# Output of a DFT surrogate (not simulated directly)

ML-r2SCAN+rVV10 with HSE06 band edges predicts that trigonal CaMg2As2 (0001) with a hexagonal Zr (0001) overlayer, coincidence cell 3 (remark: this method failed a lab check) has an E_c − E_F at the interface of 0.45 eV.